Learned estimates of DFT results for real and hypothetical materials:

Calculations on Zn3Co3MnO8 (space group R-3m, #166) with ML-r2SCAN+U yield a widest phonon gap of 1 cm-1.
Calculations on SrCaNi2As2 (space group P-3m1, #164) with ML-DFT-r2SCAN yield a resistivity times mean free path along best axis of 9.8 ×10⁻¹⁶ Ω m².